Machine-learning estimates, not calculations

estimated r²SCAN gives migration of the Co_{Si}–v_{Si} pair in 3C-CSi (1+ charge state) a migration barrier of 5.53 eV. estimated r²SCAN gives migration of the Sb_{Al}–v_{Al} pair in corundum Al2O3 (1- charge state) a migration barrier of 2.79 eV. estimated HSE predicts that migration of the Sr_{Zr}–v_{Zr} pair in tetragonal O2Zr (6- charge state) has a migration barrier of 3.1 eV.